Values estimated by a neural network for materials that may not exist (not calculations):

C2/c Cu6Sn5(100) on P63mc InN(10-10) by ML-r2SCAN+rVV10 with HSE06 band edges (remark: this method failed a lab check) -> electron barrier -0.67 eV
F6MgPb2 [P42/ncm, no. 138] by ML-r2SCAN+U -> energy of formation -3.01 eV per atom
BaO5Ti2 [Cmcm, no. 63] by ML-r2SCAN meta-GGA (remark: without LO-TO splitting) -> top optical phonon 822 cm⁻¹
AgAlCaF6 [P-31c, no. 163] by ML-r2SCAN meta-GGA -> mean electron mass 0.62 electron masses
Al2CoNiPt2Ti2 [Cm, no. 8] by ML-r2SCAN meta-GGA -> plasma frequency 2.43 eV
Am2AsI3Ni2Th2 [P4/mbm, no. 127] by ML-r2SCAN meta-GGA -> resistivity at 300 K 122 μΩ cm
amorphous Sb5Te26S69 by ML-r2SCAN with HSE06's shift (remark: a learned potential made the glass; this method failed a lab check) -> estimated Tauc gap 1.09 eV
a-SiO2/a-HfO2 interface with Al–Ge oxide interlayer (cation ratio 75:25) by ML-r2SCAN meta-GGA (remark: a learned potential made the glass; this method failed a lab check; the HfO2 is largely crystalline) -> threshold shift 0.176 V
Na2S [Fm-3m, no. 225], substitutional P impurity at the S site (P_S) by ML-HSE06 hybrid DFT (remark: further charges may be stable) -> transition level above valence band (0/-1) 2.18 eV
Ag2MgO2 [P21212] by ML-r2SCAN meta-GGA -> shear modulus 27.6 GPa
O6PdSnTe [P321, no. 150], (10-10)-oriented surface by ML-r2SCAN meta-GGA -> ionization potential 6.67 eV
Hg(NH2)Cl [Pmma] by ML-r2SCAN+rVV10 -> hole mass 1.25 m_e
DyF4Rb [P3, no. 143], temperature: 300 by ML-r2SCAN meta-GGA -> mean lattice thermal conductivity with one isotope of each element at 300 K by the Boltzmann equation in r2SCAN 2.03 W/(m K)
CCaGd3O9Ru [C2/c, no. 15] by ML-r2SCAN meta-GGA -> estimated band gap 0.88 eV
amorphous Sn52Bi37Te11 oxide by ML-r2SCAN+rVV10 (remark: a learned potential made the glass) -> density 7.12 g/cm³
Sr0.6Tm0.4O1.2 gate dielectric on InGaAs2 by ML-r2SCAN with hybrid band edges (remark: a learned potential made the glass; this method failed a lab check; 4f levels left out) -> electron barrier 2.23 eV
MgBeSe2 [Pmc21], (010) surface, from the bulk band edges by ML-r2SCAN+rVV10 -> ionization potential 6.27 eV
film of Ba(110) on orthorhombic perovskite-type CaSnO3(001) by ML-r2SCAN+rVV10 with HSE06 band edges -> electron barrier 0.05 eV
Ba4MgGe2N6 [Fddd], (010) surface by ML-r2SCAN+rVV10 -> surface energy 0.83 J/m²
Ta [Im-3m], dilute Rh solute by ML-r2SCAN meta-GGA -> heat of solution from its element -1.49 eV
IrNi5 [P-62m, no. 189] by ML-r2SCAN meta-GGA -> shear modulus 87 GPa
Ac2AgS [Cmcm, no. 63], (111)-oriented surface by ML-r2SCAN+rVV10 -> surface energy 0.83 J/m²
N18Ta35W [Cm, no. 8], (310)-oriented surface by ML-r2SCAN meta-GGA -> surface energy 3.10 J/m²
Ta2O5(100) on RuSb2(010) by ML-r2SCAN+rVV10 with HSE06 band edges -> valence offset (film less substrate) -3.33 eV